1. Au2Bi12Mn9Ti12 (C2/c, monoclinic): ML-r²SCAN density ρ 9.1 g cm⁻³